Machine-learning estimates, not calculations

Crystal; Theory; Interface separation energy [J m⁻²]
diiron boride (001) [I4/mcm] with an iron monostannide (20-21) [P6/mmm] overlayer; ML-r²SCAN+rVV10; 3.25